| Crystal | Space group | Case | Theory | Remark | Result |
|---|---|---|---|---|---|
| Zn₆TiHf₂ | P6/mmm | - | ML-DFT-r2SCAN | - | estimated band gap with spin-orbit coupling 0.0 eV |
| Pd₂Co₂Mn₃Mg₃ | Pm | - | ML-DFT-r2SCAN | - | wavelength (dip in reflectance) 509 nm |
| Rh₈Hf₂V | C2/m | - | ML-DFT-r2SCAN | - | mean interband ε2 from 800 to 2500 nm 75 |
| amorphous Si86N14 at 2.512 g/cm³ | - | - | ML-r²SCAN+rVV10 | a learned potential made the glass; the potential biases the coordination | mean coordination 4 |
| AlInSeO₆ | Pnnm | - | ML-r²SCAN+rVV10 | - | Young's modulus 249 GPa |
| InCa₂NaSe₄ | I4̄2m | temperature: 300 K | ML-r²SCAN+rVV10 | - | lattice thermal conductivity (c) 1.6 W/(m K) |
| gadolinium oxyselenide | P3̄m1 | - | ML-DFT-r2SCAN | - | vibrational free energy (1000 K) -322 meV/atom |
| AgFe₃₅V₂₈Al₈ | Cm | - | ML-DFT-r2SCAN | - | formation energy with spin-orbit coupling -0.1 eV/atom |
| amorphous Mg42Al39Co19 oxide | - | - | ML-r²SCAN with HSE06's shift | a learned potential made the glass; this method failed a lab check | refractive index at 633 nm 1.76 |
| Zn₃CoMo₁₂ | Pmmm | - | ML-DFT-r2SCAN | - | rms Fermi velocity 3.1 ×10⁵ m/s |
| Mn23BeSi6Ge | C2 | - | ML-DFT-r2SCAN | - | resistivity times mean free path along best axis 27 ×10⁻¹⁶ Ω m² |
| Bi₂Sr₃O₆ | I4/mmm | - | ML-r²SCAN+U | - | vibrational free energy (298 K) -4 meV/atom |
| Al₃CuLa₂ | Fmmm | - | ML-DFT-r2SCAN | - | largest spin moment within a sphere 0.1 μB |
| ZnPd₂Sc₃ | P4/mmm | - | ML-DFT-r2SCAN | - | interband ε2 (2 eV) 8 |
| RuSmPb₂O₆ | C2/m | - | ML-DFT-r2SCAN | 4f moments left out | lead of parallel spins over the best other order -37 meV per magnetic atom |
| Hf₁₁Lu₄Si₆C₇Se₃ | P3̄m1 | - | ML-DFT-r2SCAN | - | permittivity at 633 nm (ε2) 14 |
| TaErTiSi | F4̄3m | - | ML-DFT-r2SCAN | - | Young's modulus 123 GPa |
| MnSiO₄ | C2/m | - | ML-r²SCAN+U | - | net moment 0.00 μB/atom |
| ZnCaBaP₂ | Cmc2₁ | - | ML-r²SCAN+rVV10 | - | universal anisotropy index 0.6 |
| NaI (100) on a Ca₂V₂O₇ (101) substrate | - | - | ML-r²SCAN+rVV10 with HSE06 band edges | - | conduction offset (film less substrate) 1.9 eV |
| Sc₂Zr₁₅HfNa₃Te₃₀ | P6̄c2 | - | ML-r²SCAN+rVV10 | - | lowest plasma frequency 0.3 eV |
| Fe₂O₃ (0001) on a MgBe₂N₂ (0001) substrate | - | - | ML-r²SCAN+rVV10 with HSE06 band edges | - | conduction offset (film less substrate) -3.3 eV |
| Zn₀.₆₂₅Cd₀.₃₇₅S₀.₃₇₅Te₀.₆₂₅/InP heterojunction (substrate: GaSb(001)) | - | - | ML-HSE06 + spin-orbit coupling | - | estimated first layer's gap 1.4 eV |
| Zr₅Ge₂Si₂ | Cmce | - | ML-DFT-r2SCAN | - | highest plasma frequency 2.9 eV |
| CoB₄H₁₂C₁₆N₆ | C2/c | - | ML-r²SCAN+rVV10 | - | distance to the next valence band of its spin 0.04 eV |
| melt-quenched amorphous hafnium lanthanum zinc oxide (La/(Hf+La+Zn) = 0.37, Zn/(Hf+La+Zn) = 0.22) | - | - | ML-r²SCAN with HSE06's shift | a learned potential made the glass; this method failed a lab check | refractive index at 633 nm 2.06 |
| VCaP₂O₇ | P2₁/c | - | ML-r²SCAN+U | - | highest phonon frequency 1229 cm-1 |
| SrZrSe4 | C2/c | - | ML-r²SCAN+rVV10 | - | distance to the next conduction band 0.2 eV |
| Fe₁₆CoTi₇Si₈ | Cmme | - | ML-DFT-r2SCAN | - | size of the spin polarisation at Fermi level 80 % |
| Sr3SnO4 | Cmc21 | at 300 K | ML-DFT-r2SCAN | - | isochoric heat capacity 2.0 MJ/(m³ K) |
| NiZn2 | I4/mcm | - | ML-DFT-r2SCAN | - | reflectance (550 nm) 51 % |
| Ba₃Co₂Ag₃Te₃Ir | P4mm | - | ML-r²SCAN+rVV10 | - | bulk over shear modulus 2.2 |